Surrogate-model predictions

Within ML-predicted HSE, the complex formed by an interstitial Cu atom and a N self-interstitial in wurtzite GaN (P6₃mc, #186) is found to have an E_bind (Fermi level in the middle of the gap, energy released on pairing) of 0.44 eV. Within surrogate HSE, P on In's site next to Si on In's site in bixbyite In2O3 (Ia-3) is found to have an E_bind ((P_In-Si_In)⁺ from P_In⁰ + Si_In⁺, energy released on pairing) of 0.84 eV. Within ML-predicted HSE, the complex formed by Ge substituting for Be and an interstitial N atom in wurtzite BeO (P6₃mc, #186) is found to have an E_bind ((Ge_Be-Nᵢ)³⁻ from Ge_Be⁰ + Nᵢ³⁻, energy released on pairing) of 1.68 eV. The complex formed by Ge substituting for Si and W substituting for Si in sinoite (Si₂N₂O) was studied in ML-HSE, where its E_bind ((Ge_Si-W_Si)³⁻ from Ge_Si²⁻ + W_Si⁻, energy released on pairing) equals -0.73 eV. C on Ga's site next to P on Ga's site in β-Ga2O3 (C2/m) was studied in ML-predicted HSE, where its E_bind ((C_Ga-P_Ga)⁺ from C_Ga⁺ + P_Ga⁰, energy released on pairing) equals 1.31 eV. The complex formed by Ba substituting for W and an interstitial K atom in 2H-WS₂ was studied in ML-HSE, where its E_bind (Fermi level at the conduction band minimum, energy released on pairing) equals 1 eV. Within ML-HSE, Br on O's site next to Mo on Zn's site in wurtzite ZnO (P63mc) is found to have an E_bind (Fermi level in the middle of the gap, energy released on pairing) of -1.19 eV. Within ML-HSE, the complex formed by B substituting for C and an interstitial Cr atom in 4H-SiC is found to have an E_bind ((B_C-Crᵢ)⁺ from B_C⁻ + Crᵢ²⁺, energy released on pairing) of 1.96 eV. The complex formed by W substituting for Hf and Y substituting for Hf in ferroelectric orthorhombic HfO₂ was studied in ML-predicted HSE, where its E_bind (Fermi level at the host's own trapped hole's level, energy released on pairing) equals 0.05 eV. The complex formed by an interstitial F atom and an interstitial Ni atom in rutile TiO₂ (P4₂/mnm, #136) was studied in ML-HSE, where its E_bind ((Fᵢ-Niᵢ)⁻ from Fᵢ⁻ + Niᵢ⁰, energy released on pairing) equals 0.25 eV. Within ML-predicted HSE, the complex formed by C substituting for Si and an interstitial Li atom in α-quartz SiO₂ is found to have an E_bind (neutral pair from neutral constituents, energy released on pairing) of 1.89 eV. Within ML-estimated HSE, the complex formed by C substituting for La and C substituting for La in hexagonal La₂O₃ is found to have an E_bind ((C_La-C_La)⁴⁻ from C_La³⁻ + C_La⁻, energy released on pairing) of 2.57 eV. The complex formed by La substituting for Zr and W substituting for Zr in m-ZrO₂ was studied in surrogate HSE, where its E_bind ((La_Zr-W_Zr)⁻ from La_Zr⁻ + W_Zr⁰, energy released on pairing) equals 0.18 eV. Within ML-predicted HSE, the complex formed by Ge substituting for Al and an interstitial Mn atom in alpha-Al₂O₃ (R3̄c, #167) is found to have an E_bind ((Ge_Al-Mnᵢ)⁰ from Ge_Al⁻ + Mnᵢ⁺, energy released on pairing) of 1.66 eV. Within surrogate HSE, the complex formed by Al substituting for In and Zn substituting for In in zinc-blende InP (F4̄3m, #216) is found to have an E_bind (neutral pair from neutral constituents, energy released on pairing) of -0.03 eV. Within ML-predicted HSE, the complex formed by Mn substituting for Sn and Se substituting for O in cassiterite (SnO₂) is found to have an E_bind ((Mn_Sn-Se_O)⁰ from Mn_Sn⁰ + Se_O⁰, energy released on pairing) of 0.38 eV.